GeLa₂Te₂S₂ (C2); ML-r2SCAN+rVV10 and r2SCAN; strongest infrared line 216 cm-1